These calculated values have been blurred a little, so none is exact

| crystal | case | functional | result |
|---|---|---|---|
| 2H-WSe₂ | W vacancy neighboring W-site Ta | approximate DFT-HSE06 | binding energy (positive if they attract) (Ta_W(-1) + v_W(-1) → Ta_W–v_W(-2)) 0 eV |
| low quartz (SiO₂) | Si-site P neighboring O-site N | approximate DFT-HSE06 | binding energy (positive if they attract) (N_O(-1) + P_Si(+1) → N_O–P_Si(0)) 2.74 eV |